According to ML-DFT (r2SCAN), Mn3O5 (P-1) has a predicted E_g of 0.37 eV. According to ML-optB86b-vdW, CaBi4Se7 (P-3m1) has a predicted E_g of 0.45 eV.